Rough figures, taken from calculations and perturbed at random

Crystal & Case & Theory & Binding energy (positive if they attract) (Fermi level at mid-gap) [eV] \\
\hline
β-SiC & substitutional Al on the Si site next to B at a site normally held by C & approximate HSE06 & 0.37 \\